Predictions of a model fitted to DFT for materials that may not exist (not simulated directly)

compound; symmetry; method; hole effective mass mp* [m0]
HfZnS3; Pnma, #62; ML-r2SCAN+rVV10; 0.99